Estimates, from a fitted model

Columns: ML-estimated Debye temperature [kelvins]; ML-estimated melting point [K]; ML-estimated volume per atom [Å³]
trigonal Fe0.08Te0.92 (P3121, No. 152): 160 712 31.5
Ni2 P1 Rh1: 347 1423 11.55
C1 O1 Sc3: 619 2270 14.27
Ni2MnIn0.23Fe0.77: 376 1455 12.58
V0.97Fe1.03As: 392 1558 13.28
Eu0.6Ba0.4Si2: 302 1473 22.9
Ca2SnAs2: 280 1504 25.7
Nb6.02Co6.98: 397 1638 13.86
Al2 Sb1: 263 885 22.3
Cu0.03As1.92In0.02Se2.94: 179 649 26.1
Cr1 Sc1 Y1: 275 1370 22.4
In2 Rh1 Yb1: 203 1374 21.0
Ga2TeS6: 232 886 24.1
V0.93Ti0.07O2: 571 1661 10.63
Na0.788K0.197FeAs: 275 1242 19.33
Ag1 Pd2: 266 1541 15.41
monoclinic K1 N4 Sc1 Si2 (P21/m, No. 11): 685 1872 12.37
C1 P2 S1: 223 566 20.6
Mo0.3Re0.7: 357 2656 14.99
S1 Sn1 Y2: 300 2056 24.9
Pr1 Sn1 Tb1: 221 1945 29.9
As1 Cd1 Cs1 O3: 216 1072 19.11
Pd1 Sc2: 284 1547 20.3
Ge6 Lu1 Mo6: 462 1891 15.89